At the ML-r²SCAN level, dilute-limit Ti incorporation in Au [Fm-3m] shows a dissolution energy from the elemental solute of -1.16 eV.
At the ML-r²SCAN level, scandium in copper at 700 K shows a grain boundary segregation free energy of -0.80 eV.
At the ML-r²SCAN+U on a learned potential's paths level, O vacancy migration in MnTi2O6 [P42/mnm] (ion charge: -2, path: the easiest) shows a migration barrier of 1.18 eV.
At the ML-r²SCAN level, a CsPt5Ge2(010) slab [Immm] shows an electron work function of 2.70 eV.
According to ML-r²SCAN+rVV10, InSe(0001) (P-6m2) on a cubic CoSi2(110) substrate (remark: this method failed a lab check) has a work of separation W_sep of 0.46 J/m^2.
According to ML-r²SCAN, the (10-10) surface of Mg2Zn [P-62m] has a surface formation energy of 0.83 J/m^2.
At the ML model of a learned potential level, amorphous Si54Sr19Y18Al9 oxide shows a density ρ of 3.32 g/cm3.
At the ML-r²SCAN and HSE06 level, MgC4N6 [P42/mnm] shows a high-frequency relative permittivity of 2.50.
At the ML-r²SCAN level, glassy Ta2O5–SiO2–Y2O3 (38.6 mol% Ta2O5, 42.5 mol% SiO2, 18.9 mol% Y2O3) (remark: a learned potential made the glass) shows a ΔE_f of -3.14 eV/atom.
At the ML-HSE level, Ca24Ru5HfO36 [P-3] shows an estimated E_g of 1.40 eV.
According to ML-r²SCAN with HSE06 band edges, a Hf self-interstitial in HfNb2O7 [Pa-3] (at the allowed chemical potentials that minimize its formation energy) (remark: further charges may be stable) has a defect formation enthalpy with the Fermi energy at midgap of -0.45 eV.
At the ML-r²SCAN level, a Mg6Ge2B6S6O13(001) slab [Cmce] shows an ionization potential of 6.29 eV.
At the ML-r²SCAN level, Sr5Ta3Al2Zn9As6 [Cm] shows a formation energy from the elements of -0.56 eV/atom.
At the ML-r²SCAN+rVV10 level, amorphous Sn35In34Zn31 oxide (remark: a learned potential made the glass) shows an energy of formation of -1.72 eV/atom.
At the ML-r²SCAN level, the (212) surface of Pr2SiO4(CN2) [P-1] (from the bulk band edges) (remark: 4f levels left out) shows an ionization potential of 5.90 eV.
According to ML-HSE, N on O's site in Al4TiO8 [C2/m] (remark: further charges may be stable) has an acceptor ionization energy (-1/0) of 1.87 eV.
At the ML-r²SCAN level, NbNi3 on top of GaP(110) shows an interfacial energy of 0.76 J/m^2.
At the ML-DD-RSH-CAM level, a vacancy on the O sublattice in YScZrO5 [P-1] (remark: further charges may be stable) shows an acceptor ionization energy (-1/0) of 6.13 eV.
According to ML-r²SCAN, La4Ga3Si12Au [C2/m] has an intrinsic resistivity at 300 K of 44.1 μΩ-cm.
At the ML-r²SCAN level, BaPdIn [Pbcm] shows a compression modulus of 43.6 GPa.
According to ML-r²SCAN, Pb2CdPuO6 [C2/m] has an electron effective mass of 11.9 m_0.
At the ML-r²SCAN+rVV10 level, glassy SiO2–P2O5–ZrO2 (54.7 mol% SiO2, 24.2 mol% P2O5, 21.1 mol% ZrO2) (remark: a learned potential made the glass) shows a density ρ of 2.77 g/cm3.
According to ML-r²SCAN+U, a TiAsO4(101) slab [Cmcm] has a surface formation energy of 0.59 J/m^2.
According to ML-r²SCAN+rVV10, CuAu(101) deposited on V-terminated V3Si(001) (remark: this method failed a lab check) has a work of separation W_sep of 3.36 J/m^2.
At the ML-r²SCAN on a learned potential's paths level, Pd interstitial migration in Sc2Pd3Ti2 [R3m] (path: the easiest) shows a migration barrier of 0.55 eV.
According to ML-r²SCAN, Sr4Li2Y3Be2SiN9 [P21/c] has a formation energy from the elements of -1.27 eV/atom.
According to ML-r²SCAN+rVV10 with HSE06 band edges, tetragonal Ba3In2O6(001) on rhombohedral Ba3Nb2O8(01-12) has a valence band offset of Ba3In2O6 with respect to Ba3Nb2O8 of 1.64 eV.
At the ML-r²SCAN level, Zr2AuN [Cmcm] shows an elastic shear modulus of 74 GPa.
According to ML-r²SCAN+rVV10, Sr(111) deposited on C-terminated Ti3AlC(111) (remark: this method failed a lab check) has a work of separation W_sep of 2.17 J/m^2.
According to an ML model of a dielectric-dependent hybrid + spin-orbit coupling, the β-In0.25Al0.75GaO3/β-Ga0.75Al1.25O3 heterojunction on a (−201) β-AlIn0.5Ga0.5O3 substrate (remark: this method failed a lab check) has a valence band offset of β-Al0.75In0.25GaO3 with respect to β-Al1.25Ga0.75O3 of 0.29 eV.
At the ML-r²SCAN+rVV10 level, P63/mcm Hf5Al3N(0001) on P63/mmc Ti2AlC(0001) (remark: this method failed a lab check) shows a work of separation W_sep of 4.13 J/m^2.
At the ML-r²SCAN level, a Pt2Ag3Au2(101) slab [C2/m] shows an electron work function of 4.96 eV.